Estimates, from a fitted model

Columns: ML-estimated total thermal conductivity [W/(cm K)]; ML-estimated Vickers hardness [GPa]; ML-estimated melting point [K]; ML-estimated enthalpy of formation [eV atom⁻¹]
Ba<sub>0.9</sub>Ca<sub>0.1</sub>Br<sub>2</sub> | 0.0072, 0.446, 1053, -2.6
HfCu<sub>2</sub>Se<sub>2</sub> | 0.015, 2.54, 1441, -0.78
CdGa2SnSe6 | 0.011, 2.67, 1091, -0.65
Cu<sub>3</sub>NbS<sub>3.96</sub>Se<sub>0.04</sub> | 0.039, 3.28, 1421, -0.71
Cu3Te4Hg | 0.10, 1.26, 878, -0.13
Yb<sub>3</sub>Fe<sub>5</sub>O<sub>12</sub> | 0.052, 10.5, 1924, -2.5
beryllium diphosphide | 0.38, 10.6, 1586, -0.44
LaAs<sub>4</sub>Pd<sub>3</sub>S<sub>10</sub> | 0.019, 1.66, 931, -0.55
Ca2MgBi0.03Sb0.97As | 0.015, 3.88, 1499, -1.1
Sc<sub>0.97</sub>Yb<sub>0.03</sub>BO<sub>3</sub> | 0.19, 7.7, 1934, -3.4
Ba<sub>0.0403</sub>Sr<sub>0.9677</sub>Mg<sub>0.984</sub>Sb<sub>0.005</sub>Ru<sub>0.003</sub>C<sub>2</sub>O<sub>6</sub> | 0.033, 3.94, 1302, -2.4
Ge<sub>0.8</sub>Sn<sub>0.2</sub> | 0.079, 5.1, 814, 0.02
Sr<sub>0.99</sub>Eu<sub>0.01</sub>I<sub>2</sub> | 0.010, 0.467, 951, -2.0
Li<sub>6</sub>Zn<sub>6</sub>P<sub>4</sub>Se<sub>3</sub>S<sub>16</sub> | 0.018, 3.20, 1067, -0.9
V<sub>3</sub>Si<sub>2</sub> | 0.10, 12.9, 2232, -0.60
MnPSe0.7S2.3 | 0.052, 2.15, 1078, -0.66
Ho3VO7 | 0.014, 9.7, 2043, -3.5
CeAs<sub>4</sub>Si<sub>12</sub> [Im-3] | 0.051, 7.4, 1283, -0.21
Sr2YbAsO6 | 0.037, 8.9, 2151, -3.0
Zr<sub>0.7</sub>Y<sub>0.3</sub>O<sub>1.926</sub> | 0.030, 10.4, 2557, -3.8
barium phosphide | 0.010, 2.05, 1586, -1.2
TlVAs<sub>2</sub>PbO<sub>10</sub> | 0.016, 3.85, 1052, -1.5
Mg2Ge0.35Si0.65 | 0.040, 5.3, 1349, -0.29
Y<sub>3</sub>Al<sub>5</sub>Se<sub>12</sub> | 0.016, 3.29, 1381, -1.5